SrNiPdAg5 in Imm2; ML-DFT-r2SCAN; universal anisotropy index (5G_V/GR + KV/KR − 6): 0.58
Ba3ZrRuO7 in I4mm; ML-DFT-r2SCAN; Fermi velocity vF (rms): 3.44 ×10⁵ m/s
Tl3NbS4 in I-43m; ML-DD-r2SCANH with spin-orbit coupling; bandgap difference (lowest direct − fundamental, DD-r2SCANH): 0.081 eV
Ta2CoB2 in P4/mbm; ML-DFT-r2SCAN; light transmittance τv of a 10 nm layer: 22.9 %
Rh2MgGa2 in P4/n; ML-DFT-r2SCAN; 650 nm reflectance: 52.1 %
Ra7PbFe4O12 in Pm; ML-r2SCAN+U; theoretical density: 7.89 g/cm³
LiGaOS in Cc; ML-DFT-r2SCAN; binding energy of the hole polaron: 132 meV
TmIn12 in I-4m2; ML-DFT-r2SCAN; elastic tensor component C11: 58 GPa
Hf3Zr2Pt3 in P63/mcm; ML-DFT-r2SCAN; transverse speed of sound: 2.01 km s⁻¹
LaAg2Sn2 in I4/mmm; ML-DFT-r2SCAN; 450 nm reflectance: 50.2 %
NaAgTl2Cl8 in R-3; ML-r2SCAN + SOC; valence-band spin splitting: 0.00 meV
TaNiSi in Pnma; ML-DFT-r2SCAN; largest local spin moment inside an integration sphere: 0.25 Bohr magnetons